Estimated by a model fitted to DFT

Task: estimate the estimated hybrid DFT (HSE06) result for Fe on Hf's site next to Ti on Hf's site in monoclinic HfO2 (space group P21/c) (remark: shallow levels aren't counted).
Answer: transition level above valence band (-1/-2) 3.31 eV

Q: What does ML-hybrid DFT (HSE06) give for Mg on Si's site next to interstitial Cu in 4H-SiC (space group P63mc) (remark: shallow levels aren't counted)?
A: The transition level above valence band (0/-1) is 0.77 eV.

Task: estimate the ML-estimated hybrid DFT (HSE06) result for Sn on Si's site next to a vacancy of Si in α-quartz SiO2 (space group P3221) (remark: shallow levels aren't counted).
Answer: transition level above valence band (-1/-2) 4.95 eV

Q: What does estimated hybrid DFT (HSE06) give for P_Sc–Y_Sc in bixbyite Sc2O3 (remark: shallow levels aren't counted)?
A: The transition level above valence band (+2/0) is 3.86 eV.